Machine-learning estimates, not calculations

[estimated r2SCAN meta-GGA] Ge in Fd-3m, Ru migration by the interstitial mechanism, diamond-cubic, charge +1: migration barrier = 0.64 eV
[estimated r2SCAN meta-GGA] LiTaO3 in R3c, vanadium migration by the interstitial mechanism, rhombohedral, charge +2: migration barrier = 2.09 eV
[ML-r2SCAN meta-GGA] YOF in R-3m, W hopping between interstitial positions, rhombohedral, doubly positive: migration barrier = 2.04 eV
[ML-estimated r2SCAN meta-GGA] AlN in P63mc, Ar hopping between interstitial positions, wurtzite, net charge 0: migration barrier = 0.98 eV